Estimated by a model fitted to DFT

With estimated r²SCAN+rVV10, we obtain for a MgAu(100)/ZnSe(100) junction (remark: this method failed a lab check: work of separation) a work of separation of 1.18 J/m². With estimated r²SCAN+rVV10, we obtain for a NaTmS2(10-14)/SrSe(100) junction a work of separation of 0.51 J/m².